crystal, symmetry, functional, remark, ω_max(Γ) [cm⁻¹]
cubic Mn2NbCu, Fm-3m, ML-DFT (r2SCAN), without LO-TO splitting, 247